Estimates, from a fitted model

# ML-estimated volume per atom [Å³]; ML-estimated Debye temperature Θ_D [kelvins]; ML-estimated highest optical mode frequency [cm⁻¹]
Cl1 N1 O2: 17.0, 182, 1800
H2 N4 Si4 Tl1: 13.6, 398, 2000
H4C5.8B0.2N3Cl: 11.8, 266, 3500
Ir3 Lu4 Pt1: 18.9, 228, 210
MgFe2GeS5: 18.9, 327, 430
Lu2 Se4 Sr1: 26, 222, 200
Br1 F2 H4 I8 N1: 27, 118, 1600
Ba1 Ge7 Mg1 O17 Rb2: 14.4, 397, 960
H2 Hf2 O15 P4: 12.8, 412, 2000
Ce6 S17 Sr3 Zn5: 23, 289, 360
Ca5 Li2 O13 Pt1 V2: 12.5, 427, 860
Ag3 H24 O26 P5: 9.8, 319, 3300
Cu3 O12 Sc2 Zr3: 11.3, 511, 740
H8AsCN3SO4: 10.1, 296, 3300
H8 K1 O15 P3 Zn3: 10.4, 404, 2900
Ca1 In4 Ni5: 17.1, 291, 260
As2 Co1 Nb1: 15.3, 389, 310
B2 Ca2 Fe1 O6: 11.0, 533, 1300
Al1 H6 K2 N1: 13.0, 399, 2000
TmCu4Pt8: 14.8, 272, 260
Rb3AlAs2: 35, 156, 380
Au1 Ni3: 12.4, 317, 260
Br1 C7 I1 Li4 O2: 15.9, 263, 2000
Cs2Ge2Te5: 39, 114, 260
Ce3Ta2Fe6Sb2Ru2: 17.3, 256, 280
I6 O25 Si2 Te3: 14.9, 285, 940
Co1 Pr1 Sn1: 22, 259, 210
Cd1 Li1 N1: 11.9, 429, 420
K1 O8 S2 Sm1: 13.3, 360, 1200
Be1 Ge3 H1 Na1 O8: 11.9, 438, 1600
Cs2 F4 Zn1: 20, 204, 420
Br15 In1 Mo3 Se3: 31, 126, 370